Estimates, from a fitted model

Properties of Ca5P2Ta2O15
ML-estimated static relative permittivity: 21
At room temperature the ML-estimated static dielectric constant of Mg2NdNbO6 is approximately 22.1.
Regarding Bi0.38O4VY0.62, its ML-estimated dielectric constant is 21.
What's the ML-estimated static dielectric constant ε(0) of Eu2S3 [Ia-3]? It's 15.7.
Er2Mg3O6 (RT): ML-estimated ε_0 = 13.1
Mg0.52Zn0.48O? ML-estimated static dielectric constant is 7.8.
Yes — the room-temperature ML-estimated static dielectric constant of Ca2CdW2O9 is 17.6.
Al0.6In0.4N [P63mc]    ML-estimated static dielectric constant    11.1